Surrogate-model predictions

## cubic diamond (C), As on C's site next to Cl on C's site
surrogate HSE06 results
binding energy of the pair in charge state 0: 3.05 eV

## β-Ga2O3, P on the Ga sublattice in the first coordination shell of a vacancy on the Ga sublattice
ML-HSE06 results
association energy for P_Ga(+2) + v_Ga(-2) → P_Ga–v_Ga(0): 2.07 eV

## 2H-WS2, Cl_i interstitial next to interstitial manganese
ML-predicted HSE06 results
binding energy for E_F pinned at mid-gap: 0.84 eV

## bulk 2H-MoS2, Al_Mo-Al_Mo complex
ML-predicted HSE06 results
binding energy of the -3 complex: -0.35 eV